At the ML-r²SCAN+U level, ZnMn3O4 [I-42m] shows a highest magnetic moment on any atom of 4.1 Bohr magnetons.
At the ML-r²SCAN+U level, monoclinic manganese oxide Mn3O5 [No. 14] shows a highest magnetic moment on any atom of 3.52 Bohr magnetons.
According to ML-r²SCAN+U, orthorhombic magnesium cobalt palladium oxide Mg2CoPdO4 [No. 31] has a highest magnetic moment on any atom of 2.49 Bohr magnetons.
According to ML-r2SCAN meta-GGA, orthorhombic MnFe8Ag3 intermetallic [No. 47] has a highest magnetic moment on any atom of 3.59 Bohr magnetons.
According to ML-r²SCAN+rVV10, tetragonal MoS4 (molybdenum tetrasulfide) [No. 92] has a highest magnetic moment on any atom of 0.76 Bohr magnetons.
According to ML-r²SCAN+rVV10, hexagonal titanium nickel phosphide Ti2Ni4P3 [No. 189] has a highest magnetic moment on any atom of 0.277 Bohr magnetons.
At the ML-r2SCAN meta-GGA level, triclinic Ta8Zn3CuTc4 intermetallic [No. 2] shows a highest magnetic moment on any atom of 0.254 Bohr magnetons.
At the ML-r2SCAN meta-GGA level, orthorhombic strontium copper telluride Sr2CuTe3 [No. 63] shows a highest magnetic moment on any atom of 0.165 Bohr magnetons.